Machine-learning estimates, not calculations

ML-predicted HSE06 gives Nb on Ga's site next to Si on Ga's site in zinc-blende GaAs (remark: shallow levels aren't counted) a thermodynamic +3/+2 level above the valence band of 0.11 eV.
ML-predicted HSE06 predicts that the nearest-neighbour configuration of the Na interstitial and an extra H atom between lattice sites in α-quartz SiO2 (remark: shallow levels aren't counted) has a ε(+2/0) − E_V of 3.68 eV.
estimated HSE06 gives Ag on Si's site next to Be on Si's site in 3C-SiC [F-43m] (remark: shallow levels aren't counted) a +1/0 level relative to the VBM of 0.1 eV.
ML-HSE06 predicts that Mg at a site normally held by Sr paired with W occupying one Sr site at nearest-neighbour distance in tetragonal SrTiO3 (remark: shallow levels aren't counted) has a transition level above valence band (+1/0) of 3.31 eV.